# ML estimates (not calculations)

Mg₅Ga₂/Ga₂AsSb(110) interface
functional: ML-r2SCAN with HSE06 band edges
remark: this method failed a lab check
Schottky barrier height for electrons: 0.12 eV